Compound & Symmetry & Functional & Electron effective mass [electron masses] \\
\hline
monoclinic C10H8N8Pt & C2/c, #15 & ML-r²SCAN+rVV10 & 5.1 \\
orthorhombic Sr2NiHfO5 & Cmc21, #36 & ML-r2SCAN & 4.0 \\
triclinic Na3Pa2BiCl16 & P-1, #2 & ML-r²SCAN+rVV10 & 45 \\
Zn16HfTi7O32 & C2/m & ML-r2SCAN & 1.58 \\
triclinic Cs3Ba9C17S4N15F20 & P-1, #2 & ML-r²SCAN+rVV10 & 6.4 \\
Rb4TiSF8 & C2/m & ML-r2SCAN & 25.5 \\
hexagonal Ti8Mn6Ge3N3O31 & P63/m, #176 & ML-r²SCAN+rVV10 & 4.3 \\
monoclinic Si16H8F6O2 & P21/c, #14 & ML-r²SCAN+rVV10 & 0.87 \\
trigonal K4Y2Sc4Se6S5 & P312, #149 & ML-r²SCAN+rVV10 & 0.78 \\
monoclinic Ag2Sn3Te4 & C2/m, #12 & ML-r²SCAN+rVV10 & 0.196 \\
triclinic Sr6Ag3Bi6B7ClO28 & P-1, #2 & ML-r2SCAN & 6.4 \\
monoclinic Rb3AgNi2F9 & C2/m, #12 & ML-r²SCAN+U & 3.0 \\
LaAuO3 & Pbcm & ML-r2SCAN & 3.3 \\
triclinic PtGeBr4 & P-1, #2 & ML-r²SCAN+rVV10 & 1.14 \\
monoclinic gallium phosphate & C2/m, #12 & ML-r2SCAN & 0.46 \\
tetragonal MnGaAlSe4 & I-4, #82 & ML-r²SCAN+rVV10 & 1.17 \\
FrScS2 & R-3m & ML-r²SCAN+rVV10 & 0.56 \\
tetragonal Be3Hf2O7 & P-421m, #113 & ML-r2SCAN & 1.23 \\
monoclinic CH2HgN5 & P21/c, #14 & ML-HSE06 with spin-orbit coupling where it matters, over all directions & 1.24 \\
cubic Na6VO5Br & F-43m, #216 & ML-r2SCAN & 7.5 \\
RbNaHgS2 & I-4m2 & ML-r²SCAN+rVV10 & 0.229 \\
triclinic C10H14Cu2N4O8 & P-1, #2 & ML-r²SCAN+rVV10 & 18.9 \\
monoclinic Mg2SbRh2F15 & C2/m, #12 & ML-r2SCAN & 5.4 \\
Rb2TcBr4I2 & I4/mmm & ML-r²SCAN+rVV10 & 2.71 \\
tetragonal sodium lutetium tungstate & I-4, #82 & ML-r2SCAN & 2.53 \\
tetragonal CsAg2Cd2Cl7 & I4/mmm, #139 & ML-r²SCAN+rVV10 & 0.36 \\
monoclinic Cs2MnSiO4 & Pm, #6 & ML-r²SCAN+U & 0.45 \\
monoclinic Ca2Ni(BO3)2 & C2/m, #12 & ML-r²SCAN+U & 14.2 \\
rhombohedral P2SnS4 & R-3m, #166 & ML-r²SCAN, over all directions & 0.41 \\
orthorhombic Si2SeO3 & Pmn21, #31 & ML-r²SCAN+rVV10 & 0.55 \\
cubic Tl3AsS3 & P213, #198 & ML-r²SCAN+rVV10 & 0.78 \\
orthorhombic PbIrF6 & P212121, #19 & ML-r2SCAN & 25.1 \\